Compound & Space group & System & Functional & Remark & Result \\
\hline
Er$_2$Be$_6$Si$_2$Ir$_2$Ru & R-3m, #166 & - & ML-r²SCAN & - & ΔE$_f$ -0.63 eV atom⁻¹ \\
KLiYBr5 & C2/c & - & ML-r²SCAN+rVV10 & - & conduction-band effective mass 1.70 m₀ \\
BeGa$_2$SiN$_4$ & Pmn2$_1$, #31 & - & ML-r²SCAN & - & estimated E$_g$ 4.21 eV \\
NiZnW amorphous alloy (atomic ratio Ni:Zn:W = 55:29:16) & - & - & ML-r²SCAN & a learned potential made the glass; the modulus is about 15% above a fully relaxed glass's & tensile modulus 127 GPa \\
interface of β-Ga$_{1.25}$Al$_{0.75}$O$_3$ with β-In$_{0.25}$Al$_{0.75}$GaO$_3$ on a (001) β-Al$_{1.5}$In$_{0.5}$O$_3$ substrate & - & - & an ML model of a dielectric-dependent hybrid + spin-orbit coupling & this method failed a lab check & ΔE$_v$ (β-Al$_{0.75}$Ga$_{1.25}$O$_3$ relative to β-Al$_{0.75}$In$_{0.25}$GaO$_3$) -0.01 eV \\
Ag2CdSnSe3Po & Cm & - & ML-HSE & - & estimated E$_g$ 0.29 eV \\
HgGe$_2$Bi$_2$ & C2/m, #12 & (100) slab & ML-r²SCAN & - & surface energy γ 0.30 J/m² \\
amorphous Al59As41 oxynitride with 39% N & - & - & ML-r²SCAN & a learned potential made the glass & estimated band gap including tail states 2.70 eV \\
NiPtAl & Pnma & - & ML-r²SCAN & - & elastic shear modulus 62 GPa \\
ordered Ba$_{0.2}$Ca$_{0.8}$Se & C2/m, #12 & - & ML-r²SCAN and r²SCAN+rVV10 & - & electronic dielectric constant 5.04 \\
CaPd$_9$Bi$_2$ & P4/mmm, #123 & - & ML-GGA-PBEsol & - & bulk modulus B 143 GPa \\
a-SiTeSeS (atomic ratio Si:Te:Se:S = 12:47:11:30) & - & - & an ML model of a learned potential & - & density 4.15 g/cm^3 \\